LaCoTeO6 (P312) | ML-r²SCAN+U | electronic permittivity 4.26
amorphous AlSiSrOxNy (Al:Si:Sr = 51:39:10, O:N = 70:30) | an ML model of a learned potential | density 3.02 g/cm³